Source of all values: a machine-learned model estimating the named method's output, not calculations or measurements. Some random noise has been added.

Our surrogate HSE06 estimate of the binding energy Eb (energy cost of separating the pair) for neutral pair from neutral constituents for the (V_Zn + Be_Zn) complex in wurtzite ZnO is 0.2 eV.
Here the binding energy (positive if they attract) (between neutral defects) for an O–Cu defect pair (O_i–Cu_i) in α-tin(II) oxide (#129) is given by surrogate HSE06 as about -0.2 eV.
For reference, the surrogate HSE06 E_bind (positive means attraction) for neutral pair from neutral constituents for a Sc interstitial next to a Nb-for-La substitution in rhombohedral LaAlO3 is 4.22 eV.
At the surrogate HSE06 level, the binding energy of the complex for neutral pair from neutral constituents (positive if bound) for the Te_{C}–Ta_{i} complex in 4H-carborundum is -0.1 eV.
Checked the surrogate HSE06 complex binding energy for neutral defects (positive means attraction) for a Ga–Zr defect pair ($\mathrm{Ga_{B}}$–$\mathrm{Zr_{i}}$) in boron nitride (BN) (F$\bar{4}$3m) and got about 0.4 eV.
For an interstitial tantalum atom next to indium-site boron (Ta_i–B_In) in InP, we find the surrogate HSE06 E_bind (neutral defects, positive means attraction) to be about 1.08 eV.
[surrogate HSE06] The binding energy of the complex (positive if bound) for neutral pair from neutral constituents for the N-Pt pair (N$_\text{i}$–Pt$_\text{i}$) in cuprite (red copper oxide) is 3.4 eV.
With exchange and correlation described by surrogate HSE06, the binding energy of the complex (neutral pair from neutral constituents, > 0 is attractive) for the Cu–Zr complex (Cu_{In}–Zr_{i}) in bixbyite In2O3 is 4.9 eV.
The surrogate HSE06 value of the binding energy (positive if they attract) (between neutral defects) for a defect pair of a fluorine-for-oxygen substitution and iron in an interstitial position (F_O–Feᵢ) in tetragonal germanium oxide is about -0.19 eV.
